According to ML-r2SCAN+D3, amorphous Ge62S38 (remark: a learned potential made the glass) has a predicted bandgap without tail states of 1.37 eV.
According to ML-HSE06+SOC, the Al0.3125Ga0.6875As0.625P0.375/Al0.5625Ga0.4375As0.4375P0.5625 interface (substrate: Al0.9375Ga0.0625As(001)) (remark: this method failed a lab check) has a valence band offset of Al0.3125Ga0.6875As0.625P0.375 with respect to Al0.5625Ga0.4375As0.4375P0.5625 of 0.21 eV.
According to ML-r2SCAN, the a-SiO2–crystalline Ti3TaN4 interface (remark: a learned potential made the glass) has a rigid work of separation of 0.81 J/m².
According to ML-r2SCAN with HSE06's shift, HfGeAs glass (atomic ratio Hf:Ge:As = 26:33:41) (remark: a learned potential made the glass; this method failed a lab check) has a predicted E_Tauc of 1.60 eV.